# Output of a DFT surrogate (not first-principles results)

* InGa₉Sn₂(102) surface (#123): ML-r2SCAN meta-GGA work function φ 4.13 eV
* Cu₂HgSnSe₄ (#121), paired Cu-on-Hg and Hg-on-Cu antisites, charge: 0: ML-r2SCAN meta-GGA E_f (close antisite pair) 0.21 eV